Crystal; Space group; Theory; Remark; Result
tetragonal CuZrGeAs; P4/nmm; ML-r2SCAN meta-GGA; -; plasma frequency 3.15 eV
triclinic rubidium dysprosium iridium chloride Rb2DyIrCl8; P-1; ML-HSE06 hybrid DFT; 4f levels left out; predicted band gap 3.53 eV
orthorhombic Cu3Y3SrBa2S9; Cmcm; ML-r2SCAN meta-GGA; -; electronic permittivity by r2SCAN 6.26
Y0.5Bi0.5Al0.5Lu0.5O3/NaSbO3 on KTa0.75Sb0.25O3(001); -; an ML model of a dielectric-dependent hybrid+SOC; this method failed a lab check; electron barrier from the first layer into the second -2.71 eV